{"formula": "TiC on Si(001), with segregated P", "xc": "ML-r²SCAN", "interface energy per unit area [J/m2]": 0.9}
{"formula": "HfMo2 contact on Ge(110)", "xc": "ML-r²SCAN", "interface energy per unit area [J/m2]": 0.4}
{"formula": "Ni on H-terminated diamond(110)", "xc": "ML-r²SCAN", "interface energy per unit area [J/m2]": 1.6}
{"formula": "LaH2 contact on SiGe(110)", "xc": "ML-r²SCAN", "interface energy per unit area [J/m2]": 0.0}
{"formula": "Ni3Ge contact on 3C-SiC(110)", "xc": "ML-r²SCAN", "interface energy per unit area [J/m2]": 1.9}
{"formula": "TiPt8 on InP(001)", "xc": "ML-r²SCAN", "interface energy per unit area [J/m2]": 0.0}
{"formula": "ZrN contact on In2AsP(001)", "xc": "ML-r²SCAN", "interface energy per unit area [J/m2]": 1.3}
{"formula": "Rh2Si contact on CdS(000-1)", "xc": "ML-r²SCAN", "interface energy per unit area [J/m2]": 1.2}
{"formula": "Co2P contact on Ga2AsP(110)", "xc": "ML-r²SCAN", "interface energy per unit area [J/m2]": 1.3}
{"formula": "ScNiGa2 on Si(001), with segregated F", "xc": "ML-r²SCAN", "interface energy per unit area [J/m2]": -0.1}
{"formula": "Fe contact on AlSb(001)", "xc": "ML-r²SCAN", "interface energy per unit area [J/m2]": 3.4}
{"formula": "TaNi2 contact on GaN(000-1)", "xc": "ML-r²SCAN", "interface energy per unit area [J/m2]": 1.7}
{"formula": "Cr3Ge contact on 6H-SiC(000-1)", "xc": "ML-r²SCAN", "interface energy per unit area [J/m2]": 2.5}
{"formula": "TiSe contact on 6H-SiC(0001)", "xc": "ML-r²SCAN", "interface energy per unit area [J/m2]": 2.0}
{"formula": "Mo2C contact on β-Ga2O3(001)", "xc": "ML-r²SCAN", "interface energy per unit area [J/m2]": 2.2}
{"formula": "Zr3Ir contact on CdZnTe2(001)", "xc": "ML-r²SCAN", "interface energy per unit area [J/m2]": -0.1}
{"formula": "Ni2In contact on InGaP2(001)", "xc": "ML-r²SCAN", "interface energy per unit area [J/m2]": 0.0}
{"formula": "Sc3CoC4 on N-terminated diamond(001)", "xc": "ML-r²SCAN", "interface energy per unit area [J/m2]": 1.6}
{"formula": "PtCoO2 contact on O-terminated diamond(111)", "xc": "ML-r²SCAN", "interface energy per unit area [J/m2]": -3.9}
{"formula": "YIn3 contact on BP(110)", "xc": "ML-r²SCAN", "interface energy per unit area [J/m2]": 1.2}
{"formula": "TiB on Si(110), with segregated As", "xc": "ML-r²SCAN", "interface energy per unit area [J/m2]": 0.9}
{"formula": "PtSb contact on CdTe(001)", "xc": "ML-r²SCAN", "interface energy per unit area [J/m2]": 0.6}
{"formula": "HfNi2Ga contact on AlAs(001)", "xc": "ML-r²SCAN", "interface energy per unit area [J/m2]": 0.7}
{"formula": "Sm contact on GaP(001)", "xc": "ML-r²SCAN", "interface energy per unit area [J/m2]": -3.2}